# Properties predicted by machine learning for possibly hypothetical materials

crystal; symmetry; theory; Poisson ratio (ν)
BaCuLuSe₃; P1̄, No. 2; ML-DFT (r2SCAN); 0.260
V₆Au₂₃C; Fm3̄m, No. 225; ML-DFT (r2SCAN); 0.406
NbMoTi₄; Pmmm, No. 47; ML-DFT (r2SCAN); 0.331
GaTiSe₄; P2/m, No. 10; ML-r2SCAN+rVV10; 0.306
Ba6Co2Ni6Ag3Pd4; Pm; ML-DFT (r2SCAN); 0.329
Ni6GaGe; Pm-3; ML-DFT (r2SCAN); 0.301
Zr₅Sc₂SiTe₇; R3̄m, No. 166; ML-DFT (r2SCAN); 0.237
BaHfSe₂Te; P4/mmm, No. 123; ML-r2SCAN+rVV10; 0.258
Ca2AgLaSe4; P2/m; ML-DFT (r2SCAN); 0.295
Y₃Sc₃ZnSn₂; Amm2, No. 38; ML-DFT (r2SCAN); 0.243
Pd₄Si; I4₁/a, No. 88; ML-DFT (r2SCAN); 0.392
Cu₄SiP₁₀; Cmce, No. 64; ML-DFT (r2SCAN); 0.227
Ag2CoCuF6; P-1; ML-r2SCAN+U; 0.385
Bi₂PdAuN₆; P2₁/c, No. 14; ML-DFT (r2SCAN); 0.304
LiHfCu₆Pt₂; Pm3̄m, No. 221; ML-DFT (r2SCAN); 0.342
Ba3SrCu8Te8; Pm; ML-r2SCAN+rVV10; 0.293
OSnGe3; I4mm; ML-DFT (r2SCAN); 0.288
NiB₂F₁₂; C2/c, No. 15; ML-DFT (r2SCAN); 0.283
Er₅Fe₂In₄; Pbam, No. 55; ML-DFT (r2SCAN); 0.257
Ba₁₂Y₆Zn₆CdIn₈; Ima2, No. 46; ML-DFT (r2SCAN); 0.271
Zr3Sc3Nb2Ag3Rh4; P1; ML-DFT (r2SCAN); 0.360
ZrV₃Ga₂C₂; P3m1, No. 156; ML-DFT (r2SCAN); 0.218
Ga3Fe8Co2B4C2; P4/mmm; ML-DFT (r2SCAN); 0.267
C₁₀H₁₀F₂O₂; Cc, No. 9; ML-r2SCAN+rVV10; 0.306
Zr₃CuAl₃C₂; P6̄2m, No. 189; ML-DFT (r2SCAN); 0.229
Pd₂GaMo; Pmc2₁, No. 26; ML-DFT (r2SCAN); 0.348
ordered Mg₂Sn₀.₅Si₀.₅; P4/mmm, No. 123; ML-DFT (r2SCAN); 0.182
Sc2Mn6InPdAu15; P212121; ML-DFT (r2SCAN); 0.379
Ca₂Rh₅Sn₄; Fmmm, No. 69; ML-DFT (r2SCAN); 0.316
Sb₂Sn; I4/mmm, No. 139; ML-DFT (r2SCAN); 0.279
Mg₂Pd₉Sn; I4mm, No. 107; ML-DFT (r2SCAN); 0.363
Dy₃P₂Se; P3̄m1, No. 164; ML-DFT (r2SCAN); 0.221